At the ML-r2SCAN level, FeP₉Ta₁₄Zr₄ (space group P3̄m1) shows a single-crystal elastic constant C13 of 129 GPa.